crystal, functional, remark, Young's modulus [GPa]
amorphous Al13Se7Ti50S30, ML-r²SCAN+rVV10, a learned potential made the glass, 116